ML-DFT-r2SCAN gives a single Be ↔ As site swap in ScBeAs<sub>2</sub> (space group #62) (charge: 0) a formation energy of a pair of neighbouring anti-site defects of 2.61 eV.
ML-DFT-r2SCAN gives a single Ag ↔ P site swap in Ag<sub>3</sub>PS<sub>4</sub> (space group #31) (charge: 0) a formation energy of a pair of neighbouring anti-site defects of 3.24 eV.